Learned estimates of DFT results for possibly hypothetical materials

Formula; Theory; Remark; Work of separation per unit area [J/m²]
Co2MnGe (111) (Fm-3m)/RbTmO2 (0001) (R-3m) interface; ML-r²SCAN+rVV10; this method failed a lab check; 0.39
AlInP2 (112) (P-4m2) [zincblende (110)]/Sr2Nb2O7 (010) (Cmc21) interface; ML-r²SCAN+rVV10; this method failed a lab check; 1.07
MnIr (110) (P4/mmm)/Th (110) (Fm-3m) interface; ML-r²SCAN+rVV10; this method failed a lab check; 3.84
Mo2N (101) (I41/amd)/AlGaN2 (100) (Pmc21) [wurtzite (11-20)] interface; ML-r²SCAN+rVV10; this method failed a lab check; 3.37
NbPd3 (001) (I4/mmm)/Na2O (111) (Fm-3m) interface, fit 3; ML-r²SCAN+rVV10; this method failed a lab check; 0.85
Lu (0001) (P63/mmc)/LiBr (100) (Fm-3m) interface; ML-r²SCAN+rVV10; this method failed a lab check; 0.59
AlGa3N4 (010) (Cm) [wurtzite (11-20)]/SrO (100) (Fm-3m) interface; ML-r²SCAN+rVV10; this method failed a lab check; 1.27
Pd2Si (10-10) (P-62m)/ZrB12 (100) (Fm-3m) interface, fit 4; ML-r²SCAN+rVV10; this method failed a lab check; 3.16
Co2MnSi (110) (Fm-3m)/PtP2 (110) (Pa-3) interface; ML-r²SCAN+rVV10; this method failed a lab check; 3.24
GaAs (100) (F-43m)/V3Sb (100) (Pm-3n) interface; ML-r²SCAN+rVV10; this method failed a lab check; 2.97
HgIn (01-12) (R-3m)/Ca2Pt3O8 (0001) (R-3m) interface; ML-r²SCAN+rVV10; this method failed a lab check; 1.22
I4mm BaSrTi2O6(110) [perovskite (100)] on Fm-3m Au(100); ML-r²SCAN+rVV10; this method failed a lab check; 1.04
Pm-3m FeNi3(100) on P63/mmc MoSe2(0001), fit 2; ML-r²SCAN+rVV10; this method failed a lab check; 1.37
Fd-3m MgAl2O4(100) on P42/mnm TiO2(100); ML-r²SCAN+rVV10; this method failed a lab check; 2.42
Ta5N6 (0001) (P63/mcm)/Ru (0001) (P63/mmc) interface; ML-r²SCAN+rVV10; this method failed a lab check; 3.50
NbP (001) (I41md)/BaS3 (001) (P-421m) interface, fit 2; ML-r²SCAN+rVV10; this method failed a lab check; 3.47
Ba3In2O6 (001) (I4/mmm)/CuRhO2 (01-12) (R-3m) interface; ML-r²SCAN+rVV10; this method failed a lab check; 1.31
ScSe (100) (Fm-3m)/Rb2S3 (010) (Cmc21) interface; ML-r²SCAN+rVV10; this method failed a lab check; 0.80
Ti2AlN (0001) (P63/mmc)/MgTiO3 (0001) (R-3) interface; ML-r²SCAN+rVV10; this method failed a lab check; 2.05
Pm-3m ScAl3(110) on Fd-3m Ca2Ta2O7(110); ML-r²SCAN+rVV10; this method failed a lab check; 1.17
TiAl (110) (P4/mmm)/YSe (100) (Fm-3m) interface; ML-r²SCAN+rVV10; this method failed a lab check; 1.53
AuSn (10-11) (P63/mmc)/Al4CO4 (110) (Cmc21) interface; ML-r²SCAN+rVV10; this method failed a lab check; 0.85
WSe2 (0001) (P63/mmc)/Ca2GeO4 (010) (Pnma) interface; ML-r²SCAN+rVV10; this method failed a lab check; 0.38
Pt2Si (112) (I4/mmm)/Ag2SiS3 (10-1) (P21/c) interface; ML-r²SCAN+rVV10; this method failed a lab check; 1.02
HfO2 (001) (P42/nmc)/ScAl3 (111) (Pm-3m) interface; ML-r²SCAN+rVV10; this method failed a lab check; 1.68
KF (100) (Fm-3m)/Li2S (111) (Fm-3m) interface; ML-r²SCAN+rVV10; this method failed a lab check; 0.44
Al (100) (Fm-3m)/KH (100) (Fm-3m) interface; ML-r²SCAN+rVV10; this method failed a lab check; 0.40
Mo3Al2C (100) (P4132)/ZnIn2Te4 (100) (I-4) interface; ML-r²SCAN+rVV10; this method failed a lab check; 1.63
Ca (110) (Fm-3m)/KF (100) (Fm-3m) interface; ML-r²SCAN+rVV10; this method failed a lab check; 0.35
Fm-3m Pt(110) on R-3m Sr3P2O8(0001); ML-r²SCAN+rVV10; this method failed a lab check; 0.98
NdSF (001) (P4/nmm)/Nb (110) (Im-3m) interface, fit 2; ML-r²SCAN+rVV10; this method failed a lab check; 2.14
Fd-3m ZnGa2O4(110) on Pa-3 PtP2(100); ML-r²SCAN+rVV10; this method failed a lab check; 1.74